Machine-learning estimates, not calculations

Within surrogate r2SCAN+rVV10, Er (0001) [P63/mmc] covered by Ta2GaC (0001) [P63/mmc] is found to have an ideal work of separation (W_sep) of 3.76 J m-2.

Cu (111) [Fm-3m] covered by FePt (001) [P4/mmm] was studied in surrogate r2SCAN+rVV10, where its ideal work of separation (W_sep) equals 3.79 J m-2.

Within surrogate r2SCAN+rVV10, InF3 (0001) [R-3c] covered by Ti3O (0001) [P-31c] (remark: this method failed a lab check: work of separation) is found to have an ideal work of separation (W_sep) of 5.13 J m-2.

I41/a SrAu2O4(100) on P-3m1 CaMg2N2(0001) was studied in surrogate r2SCAN+rVV10, where its ideal work of separation (W_sep) equals 2.07 J m-2.